{"formula": "calcium nickel cobalt fluoride (CaNiCoF6)", "sg": "P-31c, no. 163", "xc": "ML-r2SCAN+U shifted to the HSE06 gap", "refractive index at 589 nm (across c)": 1.50}
{"formula": "Br3K2AuBi2", "sg": "R-3m", "xc": "ML-r2SCAN+rVV10 shifted to the HSE06 gap", "refractive index at 589 nm (across c)": 2.99}
{"formula": "cerium cobalt hydride (CeCoH6)", "sg": "R-3m, no. 166", "xc": "ML-r2SCAN+U shifted to the HSE06 gap", "refractive index at 589 nm (across c)": 2.81}
{"formula": "rubidium magnesium bismuth antimonide (Rb2Mg2BiSb)", "sg": "P4mm, no. 99", "xc": "ML-r2SCAN shifted to the HSE06 gap with spin–orbit coupling", "refractive index at 589 nm (across c)": 3.50}
{"formula": "Mg2Sc4TiSnO12", "sg": "I4mm, no. 107", "xc": "ML-r2SCAN shifted to the HSE06 gap", "refractive index at 589 nm (across c)": 1.99}
{"formula": "TlCoF6", "sg": "R-3", "xc": "ML-r2SCAN+U shifted to the HSE06 gap", "refractive index at 589 nm (across c)": 1.70}
{"formula": "potassium thallium bromide (K3Tl2Br9)", "sg": "R-3, no. 148", "xc": "ML-r2SCAN+rVV10 shifted to the HSE06 gap", "refractive index at 589 nm (across c)": 2.22}
{"formula": "SnIn2Se4", "sg": "I4/m", "xc": "ML-r2SCAN+rVV10 shifted to the HSE06 gap", "refractive index at 589 nm (across c)": 3.40}
{"formula": "cesium potassium thallium chloride (CsK2TlCl6)", "sg": "R-3, no. 148", "xc": "ML-r2SCAN+rVV10 shifted to the HSE06 gap", "refractive index at 589 nm (across c)": 1.68}
{"formula": "C5H4AgO4", "sg": "P41212, no. 92", "xc": "ML-r2SCAN+rVV10 shifted to the HSE06 gap", "refractive index at 589 nm (across c)": 1.77}
{"formula": "chromium potassium sulfate", "sg": "P-3, no. 147", "xc": "ML-r2SCAN+U shifted to the HSE06 gap", "refractive index at 589 nm (across c)": 1.66}
{"formula": "Sr2Mg2OSe2F2", "sg": "I4/mmm, no. 139", "xc": "ML-r2SCAN shifted to the HSE06 gap", "refractive index at 589 nm (across c)": 2.09}
{"formula": "Cr6In4SbBr3O16", "sg": "I-42m, no. 121", "xc": "ML-r2SCAN shifted to the HSE06 gap", "refractive index at 589 nm (across c)": 2.15}
{"formula": "Mg2SeBr2", "sg": "R-3m, no. 166", "xc": "ML-r2SCAN+rVV10 shifted to the HSE06 gap", "refractive index at 589 nm (across c)": 2.12}
{"formula": "zinc nickel fluoride (ZnNi2F6)", "sg": "P-31m, no. 162", "xc": "ML-r2SCAN+U shifted to the HSE06 gap", "refractive index at 589 nm (across c)": 1.58}
{"formula": "Ag2MnGeS4", "sg": "I-42m", "xc": "ML-r2SCAN shifted to the HSE06 gap", "refractive index at 589 nm (across c)": 2.70}
{"formula": "Cs6La3YTiHgS12", "sg": "R-3m", "xc": "ML-r2SCAN+rVV10 shifted to the HSE06 gap", "refractive index at 589 nm (across c)": 2.52}
{"formula": "ordered Ga2Po2Te0.75Se0.25", "sg": "P312, no. 149", "xc": "ML-r2SCAN+rVV10 shifted to the HSE06 gap", "refractive index at 589 nm (across c)": 4.12}
{"formula": "K2Zn2PdO4", "sg": "P42/m", "xc": "ML-r2SCAN shifted to the HSE06 gap", "refractive index at 589 nm (across c)": 2.02}
{"formula": "Cs2CdGeTe4", "sg": "I-42m", "xc": "ML-r2SCAN+rVV10 shifted to the HSE06 gap", "refractive index at 589 nm (across c)": 2.87}
{"formula": "Ca8As3PBr4", "sg": "R-3m", "xc": "ML-r2SCAN+rVV10 shifted to the HSE06 gap", "refractive index at 589 nm (across c)": 2.65}
{"formula": "Nb3TeI7", "sg": "P63mc, no. 186", "xc": "ML-r2SCAN+rVV10 shifted to the HSE06 gap", "refractive index at 589 nm (across c)": 3.04}
{"formula": "Na5AuTe2S", "sg": "P4/mmm, no. 123", "xc": "ML-r2SCAN shifted to the HSE06 gap", "refractive index at 589 nm (across c)": 2.12}
{"formula": "cesium silver cerium bromide (CsAgCeBr6)", "sg": "P-31c, no. 163", "xc": "ML-r2SCAN+rVV10 shifted to the HSE06 gap", "refractive index at 589 nm (across c)": 2.15}
{"formula": "BeAl2GeN4", "sg": "I-42m, no. 121", "xc": "ML-r2SCAN shifted to the HSE06 gap", "refractive index at 589 nm (across c)": 2.10}
{"formula": "HfOTe", "sg": "P4/nmm, no. 129", "xc": "ML-r2SCAN shifted to the HSE06 gap with spin–orbit coupling", "refractive index at 589 nm (across c)": 3.85}
{"formula": "LiHfNSe", "sg": "R-3m", "xc": "ML-r2SCAN shifted to the HSE06 gap", "refractive index at 589 nm (across c)": 2.90}
{"formula": "ordered ZnTe0.8S0.2", "sg": "P3m1, no. 156", "xc": "ML-r2SCAN+rVV10 shifted to the HSE06 gap", "refractive index at 589 nm (across c)": 2.83}
{"formula": "CaCdOSe", "sg": "P3m1", "xc": "ML-r2SCAN shifted to the HSE06 gap", "refractive index at 589 nm (across c)": 2.41}
{"formula": "K2NaC6N9", "sg": "P63/m, no. 176", "xc": "ML-r2SCAN shifted to the HSE06 gap", "refractive index at 589 nm (across c)": 1.73}
{"formula": "thulium vanadate", "sg": "I41/amd, no. 141", "xc": "ML-r2SCAN shifted to the HSE06 gap", "refractive index at 589 nm (across c)": 2.05}
{"formula": "ordered Ba3.5Sr0.5SbPO", "sg": "I4mm, no. 107", "xc": "ML-r2SCAN+rVV10 shifted to the HSE06 gap", "refractive index at 589 nm (across c)": 3.17}